Properties predicted by machine learning (not first-principles results):

## PdReTi₂ (P4/mmm)
ML-r²SCAN results
resistivity × MFP along the best axis: 9.2 ×10⁻¹⁶ Ω m²

## Mo₆PuS₈ (R-3)
ML-r²SCAN results
resistivity × MFP along the best axis: 39.2 ×10⁻¹⁶ Ω m²

## In5Ga4Al2 (C2/m)
ML-r²SCAN results
resistivity × MFP along the best axis: 10.6 ×10⁻¹⁶ Ω m²

## Ti₈S₃ (C2/m)
ML-r²SCAN results
resistivity × MFP along the best axis: 20.2 ×10⁻¹⁶ Ω m²

## V₅Ti₁₃La₆CO₃₁ (P-3m1)
ML-r²SCAN results
resistivity × MFP along the best axis: 56.2 ×10⁻¹⁶ Ω m²

## ordered ScPdGa₀.₅Al₀.₅ (Ibam)
ML-r²SCAN results
resistivity × MFP along the best axis: 10.4 ×10⁻¹⁶ Ω m²

## V₈C₂P (C2/m)
ML-r²SCAN results
resistivity × MFP along the best axis: 14.3 ×10⁻¹⁶ Ω m²

## Mo₂ZrS₄ (C2/m)
ML-r²SCAN results
resistivity × MFP along the best axis: 32.6 ×10⁻¹⁶ Ω m²